formula & symmetry & case & functional & remark & result \\
\hline
Mo alloyed with Zr (T = 650 K) & - & - & ML-r2SCAN & - & free energy of segregation to grain boundaries -0.6 eV \\
SmSeO3Cl & Pnma, No. 62 & - & ML-HSE06 & - & electronic permittivity 3.0 \\
Ba8CdHg3S12 & P-1 & - & ML-DD-RSH-CAM with spin-orbit coupling & - & predicted band gap 3.5 eV \\
BaLaAgSe2S & Cmcm & - & ML-r²SCAN+rVV10 & - & mean electron mass 0.7 electron masses \\
amorphous Fe86Ta11Si3 & - & - & ML-r2SCAN & a learned potential made the glass; the modulus is about 15% above a fully relaxed glass's & Young's modulus 150 GPa \\
Pd(111) on TaB(101) (CrB structure) & - & - & ML-r²SCAN+rVV10 & this method failed a lab check & work of separation 4.5 J/m² \\
Lu2Si2O7 & C2/m & Mg on Lu's site & ML-r²SCAN with HSE06 band edges & further charges may be stable & transition level above valence band (0/-1) 1.7 eV \\
TaCr2 in contact with In2AsP(001) & - & - & ML-r²SCAN with HSE06 band edges & this method failed a lab check & electron barrier 0.0 eV \\
Sr in Ti at 700 K & - & - & ML-r2SCAN & - & free energy of segregation to grain boundaries -0.5 eV \\
In5Ba2P5 & Pnma, No. 62 & Si at the P position & ML-r²SCAN+rVV10 with HSE06 band edges & further charges may be stable & transition level above valence band (0/-1) 0.0 eV \\
Ba4Al2CuZn & P-6m2 & - & ML-r²SCAN+rVV10 & - & plasma frequency 2.2 eV \\
alpha-Li3BO3 & - & Pt at the Li position & ML-r²SCAN with HSE06 band edges & further charges may be stable & transition level above valence band (+1/0) 3.3 eV \\